{"compound": "Y2Rh3PtGa4", "space_group": "P-4m2", "method": "ML-r2SCAN", "shear modulus G [GPa]": 30.4}
{"compound": "W₄MnSi₂", "space_group": "P2₁, #4", "method": "ML-r2SCAN", "shear modulus G [GPa]": 133}